Calculated results with some random noise added

We ran approximate HSE06 on S on N's site next to Zr on Al's site in wurtzite AlN and found that its pair binding energy for a Fermi level at mid-gap is -1.04 eV. When a complex of gallium on the zinc site and a zinc atom occupying a gallium site in InGaZnO4 (P2/m) (an ordered alloy) is calculated with approximate HSE06, the binding energy (positive if they attract) (Fermi level at mid-gap) is 0.84 eV. When a H atom at an interstitial site beside a Sr atom occupying a Hf site in Hf0.5Zr0.5O2 in hafnia's polar orthorhombic form, with Hf and Zr in alternate (001) planes is calculated with approximate HSE06, the complex binding energy with E_F at the conduction band's bottom is 0.06 eV. When the Cl_S-Ti_Mo complex in 2H-MoS2 is calculated with approximate HSE06, the position of the 0/-1 level above the VBM is 0.85 eV. We ran approximate r2SCAN on interstitial Ti atoms in the +2 charge state in WS2 (bulk 2H, unpaired electrons: 2) (remark: r2SCAN's barrier changed by -0.15 eV from the smaller supercell to the larger, so it may not be converged in the cell's size) and found that its hopping barrier for long-range diffusion (within the (0 0 1) plane) is 1.27 eV. When the Sr_Hf-Zr_Hf pair in monoclinic HfO2 (P21/c) is calculated with approximate HSE06, the transition level below conduction band (-1/-2) is 5.54 eV. When B on Ga's site next to interstitial N in wurtzite GaN is calculated with approximate HSE06, the binding energy of the 0 complex is 1.28 eV. When C in place of one O atom beside Be on the Ga site in monoclinic Ga2O3 is calculated with approximate HSE06, the pair binding energy (Be_Ga(-1) + C_O(+4) → Be_Ga–C_O(+3)) is 1.93 eV. When Ca on interstitial sites with charge +2 in silicon is calculated with approximate r2SCAN, the migration enthalpy (in all three dimensions) is 1.79 eV. When the nearest-neighbour pair of the Si_In substitutional defect and the Se-on-P substitution in zinc-blende InP (F-43m) is calculated with approximate HSE06, the binding energy (positive if they attract) (Fermi level at the valence band's top) is -0.42 eV. When the N_O substitutional defect and substitutional Nb on the Zr site side by side in monoclinic ZrO2 (P21/c) is calculated with approximate HSE06, the pair binding energy at total charge +3 is -0.49 eV. When N on the C sublattice as a nearest neighbour of one Ti atom in place of a host Si atom in 4H-SiC is calculated with approximate HSE06, the binding energy (positive if they attract) (N_C(+1) + Ti_Si(0) → N_C–Ti_Si(+1)) is 0.64 eV. When a single La atom replacing Hf and B at a site normally held by Si on neighbouring sites in hafnon, HfSiO4 is calculated with approximate HSE06, the energy lowering upon pairing, B_Si(+1) + La_Hf(-1) → B_Si–La_Hf(0) is 1.55 eV. When N on O's site next to Ti on Mg's site in rock-salt MgO is calculated with approximate HSE06, the 0/-1 thermodynamic level (from VBM) is 6.34 eV. When the 1NN complex of H at an interstitial site with the V_W defect in 2H-WSe2 is calculated with approximate HSE06, the fixed-charge binding energy (q = 0) is 0.97 eV. When an empty O lattice site paired with N at a site normally held by O at nearest-neighbour distance in α-Al2O3 is calculated with approximate HSE06, the +1/0 level relative to the VBM is 4.86 eV. We ran approximate r2SCAN on the interstitial La atom in charge state +3 in GaSb (zinc-blende) and found that its energy barrier for diffusion (excluding formation) (in all three dimensions) is 1.53 eV. We ran approximate HSE06 on Cr on interstitial sites in the 0 charge state in bulk hexagonal BN (remark: At the highest saddle the closed shell isn't the lowest electronic state; If the spin changes on the way, to 4 unpaired electrons, the barrier in r2SCAN could be as low as 0.35 eV; If the spin changes on the way, to 4 unpaired electrons, the barrier in HSE06 could be as low as 0.19 eV; If the spin changes on the way, to 2 unpaired electrons, the barrier in r2SCAN in the smaller cell could be as low as 1.31 eV) and found that its rate-limiting migration barrier (within the (0 0 1) plane) is 1.97 eV. When the Ga_Ge-V_Ge pair in germanium is calculated with approximate HSE06, the complex binding energy for total charge -1 is 0.77 eV. We ran approximate HSE06 on a complex of Na in place of one Zn atom and a S vacancy in cubic ZnS and found that its transition level above valence band (+1/-1) is 2.04 eV. We ran approximate HSE06 on substitutional W on the In sublattice beside a Si_In substitution in c-In2O3 and found that its binding energy (positive if they attract) (Fermi level at the conduction band's bottom) is -0.36 eV. When the Au interstitial in charge state -1 in LaAlO3 (R-3c) (rhombohedral) is calculated with approximate r2SCAN, the migration barrier (within the (1 -1 2) plane) is 0.79 eV. When Cl on interstitial sites in the -1 charge state in Y2O3 (Ia-3) (bixbyite) is calculated with approximate r2SCAN, the hopping barrier for long-range diffusion (in all three dimensions) is 2.1 eV. We ran approximate HSE06 on K migration by the interstitial mechanism in Y3Al5O12 (Ia-3d) (garnet, charge +1) (remark: 1 of the search's elastic bands or relaxations gave no result, which could hide a lower path) and found that its kinetic barrier to long-range diffusion (in all three dimensions) is 0.9 eV.